Output of a DFT surrogate for real and hypothetical materials:

When BaCaIr2Zn2 [P-3m1] is calculated with ML-r²SCAN, the ε_2^inter(5 eV) is 3.8.